Estimates for ideal, clean interfaces

C2/m TiO (20-1) covered by Pm-3m NdHg (110) by surrogate r2SCAN+rVV10 => W_sep 2 J/m^2
P63/mmc PdTe (10-11) covered by Ccce AuSn4 (010) by surrogate r2SCAN+rVV10 => W_sep 1.2 J/m^2